Machine-learning estimates, not calculations

Compound, Symmetry, System, Theory, Result
4H-SiC, P63mc, single Ag atom replacing Si adjacent to the Ti_Si substitutional defect, estimated HSE06, binding energy (positive if they attract) (Fermi level at the conduction band's bottom) 0.15 eV
monoclinic HfO2, P21/c, Ti_Hf-Co_i pair, ML-HSE06, complex binding energy for total charge +3 0.48 eV